Estimated by a model fitted to DFT

Task: estimate the surrogate r2SCAN+rVV10 result for Mo2GaC(0001) [P6_3/mmc] on a CaO2H2(0001) [P-3m1] substrate (remark: this method failed a lab check: work of separation).
Answer: interfacial work of separation 0.7 J m⁻²